Machine-learning estimates, not calculations

Formula, Method, Remark, Result
hexagonal MoC(10-10)/tetragonal NbIr(101) interface, estimated r²SCAN+rVV10, -, work per unit area to separate the interface into two free surfaces 5.19 J m-2
monoclinic ScTaO4(010)/tetragonal ZrGeO4(001) interface, estimated r²SCAN+rVV10, -, work per unit area to separate the interface into two free surfaces 2.34 J m-2
tetragonal Hf3Te2(001)/tetragonal Sr3Ti2O7(001) interface, estimated r²SCAN+rVV10, this method failed a lab check: work of separation, work per unit area to separate the interface into two free surfaces 0.38 J m-2
Pm-3m Ni3Ge(110) on P2/c ScNbO4(010), estimated r²SCAN+rVV10, this method failed a lab check: work of separation, work per unit area to separate the interface into two free surfaces 1.6 J m-2
rhombohedral LiPb(10-11)/orthorhombic InI(010) interface, estimated r²SCAN+rVV10, this method failed a lab check: work of separation, work per unit area to separate the interface into two free surfaces 0.51 J m-2
rhombohedral Ni3Se2(10-11)/cubic MgAl2O4(100) interface, estimated r²SCAN+rVV10, this method failed a lab check: work of separation, work per unit area to separate the interface into two free surfaces 1.16 J m-2
orthorhombic V6Si5(011)/orthorhombic W2C(101) interface, estimated r²SCAN+rVV10, -, work per unit area to separate the interface into two free surfaces 4.83 J m-2
P63/mmc Cd(10-11) on Fm-3m Al(110), estimated r²SCAN+rVV10, -, work per unit area to separate the interface into two free surfaces 1.39 J m-2
Sr-terminated SrZrO3(101) (orthorhombic perovskite type)–Ir(111) interface, estimated r²SCAN+rVV10, this method failed a lab check: a work of adhesion's change between two substrates, reversible work per unit area to separate the interface into two free surfaces 1.08 J m-2
orthorhombic PtGe(001)/cubic LiCl(100) interface, estimated r²SCAN+rVV10, this method failed a lab check: work of separation, work per unit area to separate the interface into two free surfaces 0.27 J m-2
orthorhombic RuB2(110)/hexagonal YB2(10-11) interface, estimated r²SCAN+rVV10, -, work per unit area to separate the interface into two free surfaces 3.36 J m-2
hexagonal MoTe2(0001)/tetragonal TbVO4(100) interface, estimated r²SCAN+rVV10, -, work per unit area to separate the interface into two free surfaces 0.35 J m-2
tetragonal TiGa3(112)/cubic LaRu2(110) interface, estimated r²SCAN+rVV10, -, work per unit area to separate the interface into two free surfaces 3.29 J m-2
orthorhombic Ni2Si(100)/orthorhombic Zr3AlN(001) interface, estimated r²SCAN+rVV10, -, work per unit area to separate the interface into two free surfaces 4.04 J m-2
orthorhombic SrBi2Ta2O9(100)/orthorhombic CaZrO3(010) interface, estimated r²SCAN+rVV10, -, work per unit area to separate the interface into two free surfaces 1.95 J m-2
tetragonal Mo3B2(110)/cubic ZrB12(110) interface, estimated r²SCAN+rVV10, -, work per unit area to separate the interface into two free surfaces 5.07 J m-2